{"formula": "cubic Ta₂O₂(SO₄)₃", "sg": "F4̄3m", "case": "(311)-oriented surface, from the bulk band edges", "xc": "ML-r²SCAN", "valence band maximum below the vacuum level [eV]": 9.5}
{"formula": "triclinic K₆NaLiS₄O₁₆", "sg": "P1", "xc": "ML-r²SCAN", "estimated energy gap [eV]": 6.0}
{"formula": "Mg(SH)F", "sg": "Pnma", "xc": "ML-r2SCAN+rVV10", "E_form [eV atom⁻¹]": -1.9}
{"formula": "tetragonal BaWO₄", "sg": "I4₁/a", "case": "(001)-oriented surface", "xc": "ML-r2SCAN+rVV10", "valence band maximum below the vacuum level [eV]": 7.2}
{"formula": "single-layer gallium telluride supported on zirconium carbide (100)", "xc": "ML-r2SCAN+rVV10 with HSE06 band edges", "remark": "this method failed a lab check", "n-SBH [eV]": 0.5}
{"formula": "potassium chloride (100) deposited on germanium(110), fit 2", "xc": "ML-r2SCAN+rVV10 with HSE06 band edges", "valence band offset of KCl with respect to Ge [eV]": -3.2}
{"formula": "Ba2SrCuAg2F15", "sg": "R-3", "xc": "ML-r²SCAN", "static dielectric constant": 10}
{"formula": "rhombohedral Tl₃Y₃HfS₈", "sg": "R3̄m", "xc": "ML-r2SCAN and r2SCAN+rVV10", "high-frequency dielectric constant": 6.5}